ML-r2SCAN meta-GGA gives amorphous PbO–La2O3 (70.1 mol% PbO, 29.9 mol% La2O3) (remark: a learned potential made the glass) a DC dielectric constant of 20.4.